ML-r2SCAN gives KClAm2O4 (Cmcm) a plasma energy of 0.72 eV. ML-r2SCAN gives Fe3 Mo1 Sc1 Zn1 (No. 65) a plasma energy of 2.86 eV. ML-r2SCAN predicts that Ba2 Sc3 Y2 (No. 65) has a plasma energy of 1.90 eV. ML-r2SCAN gives CaInSnPd5 (P4/m) a plasma energy of 4.31 eV. ML-r2SCAN, from the Fermi surface gives Pa3Ru2GaAg3 (P-62m) a mean plasma frequency of 2.48 eV. ML-r2SCAN gives Ga4 La2 Pd3 Ta1 (No. 164) a plasma energy of 3.35 eV. ML-r2SCAN predicts that As2 Ir1 La1 Ni1 (No. 129) has a plasma energy of 3.60 eV. ML-r2SCAN predicts that Ag2 Co1 O4 (No. 160) has a plasma energy of 2.14 eV. ML-r2SCAN gives C12 Si2 Ta6 Ti7 Y3 (No. 10) a plasma energy of 2.61 eV. ML-r2SCAN predicts that Cu2 Mg4 Sr1 (No. 136) has a plasma energy of 4.88 eV. ML-r2SCAN predicts that Al18 Ga9 Ir4 Pd8 Sc33 (No. 65) has a plasma energy of 1.79 eV. ML-r2SCAN gives B1 C1 La1 Y1 (No. 12) a plasma energy of 2.85 eV. ML-r2SCAN predicts that B8 Fe1 Ru4 Sn3 Y4 (No. 119) has a plasma energy of 2.26 eV. ML-r2SCAN predicts that Co2NiRh (I4/mmm) has a plasma energy of 6.35 eV. ML-r2SCAN+rVV10, from the Fermi surface predicts that La1 Se3 (No. 63) has a mean plasma frequency of 6.19 eV. ML-r2SCAN predicts that Nb2PdCu (P4/mmm) has a plasma energy of 6.35 eV. ML-r2SCAN predicts that Fe4 Sn4 Zr3 (No. 62) has a plasma energy of 1.69 eV. ML-r2SCAN gives YFe2C2 (Fddd) a plasma energy of 3.07 eV. ML-r2SCAN predicts that Li1 Mg3 Zn1 (No. 63) has a plasma energy of 6.39 eV. ML-r2SCAN predicts that Au1 Fe2 Ir2 (No. 127) has a plasma energy of 3.81 eV. ML-r2SCAN gives RaSnRh (R-3m) a plasma energy of 3.10 eV. ML-r2SCAN predicts that Ag4 Au3 Ba9 Ga1 La3 (No. 51) has a plasma energy of 1.69 eV. ML-r2SCAN predicts that RuBi4Ga5 (R-3m) has a plasma energy of 4.48 eV. ML-r2SCAN gives Ba2 In1 Sc2 (No. 71) a plasma energy of 1.84 eV. ML-r2SCAN predicts that TaMn4Ga (F-43m) has a plasma energy of 2.48 eV. ML-r2SCAN predicts that Co3 Si1 Ta2 (No. 194) has a plasma energy of 2.87 eV. ML-r2SCAN, from the Fermi surface gives Pd3 Ti4 V1 (No. 123) a mean plasma frequency of 3.25 eV. ML-r2SCAN predicts that Ga1 Ge4 Mg14 Pt1 (No. 156) has a plasma energy of 3.12 eV. ML-r2SCAN predicts that N3 Nb2 Sb3 Ti4 (No. 15) has a plasma energy of 3.55 eV. ML-r2SCAN gives B4 Co4 Pr1 (No. 86) an intraband plasma energy at the r2SCAN level of 1.66 eV. ML-r2SCAN predicts that Pd5 Si1 (No. 64) has a plasma energy of 4.56 eV. ML-r2SCAN gives Cu1 Ga6 Ir5 (No. 10) a plasma energy of 4.86 eV.